Formula, Functional, Remark, Work of separation [J/m²]
InGaZnO₄ (11-20) with a t-ZrO₂ (100) overlayer, ML-r²SCAN+rVV10, this method failed a lab check, 1.8
IrSb₃ (110) with a CoSi (110) overlayer, ML-r²SCAN+rVV10, this method failed a lab check, 2.1
GaP (110) with a Pd (100) overlayer, ML-r²SCAN+rVV10, this method failed a lab check, 3.0
NiSi₂ (111) with a Nb (110) overlayer, ML-r²SCAN+rVV10, this method failed a lab check, 3.6
"Fm-3m BaF2(110) on Pnma GdScO3(100), fit 2", ML-r²SCAN+rVV10, this method failed a lab check, 0.9
Si₃Ge (112) [diamond structure (110)] with a cubic HfO₂ (110) overlayer, ML-r²SCAN+rVV10, this method failed a lab check, 1.6
Fm-3m Th(111) on R-3m Ba3V2O8(0001), ML-r²SCAN+rVV10, this method failed a lab check, 0.8
CuGaO₂ (01-12) with a BP (110) overlayer, ML-r²SCAN+rVV10, this method failed a lab check, 1.3
ZnPdF₆ (0001) with a NaLuS₂ (0001) overlayer, ML-r²SCAN+rVV10, this method failed a lab check, 1.3
"Ba₂ZnN₂ (110) with a MoSi₂ (101) overlayer, coincidence cell 4", ML-r²SCAN+rVV10, this method failed a lab check, 1.7
TiAlN₂ (001) [rock salt (100)] with a HfB₂ (10-11) overlayer, ML-r²SCAN+rVV10, this method failed a lab check, 2.7
P3121 B2O3(01-11) on F-43m ZnS(110), ML-r²SCAN+rVV10, this method failed a lab check, 0.3
FeNi₃ (111) with a Cu₃Al (100) overlayer, ML-r²SCAN+rVV10, this method failed a lab check, 4.0
P63mc BeO(0001)A on Ibam SiS2(100), ML-r²SCAN+rVV10, this method failed a lab check, 0.5
P6222 NbSi2(0001) on I-42d CuAlS2(110), ML-r²SCAN+rVV10, this method failed a lab check, 1.4
rhombohedral GeTe (11-20) with a TbZn (110) overlayer, ML-r²SCAN+rVV10, this method failed a lab check, 2.0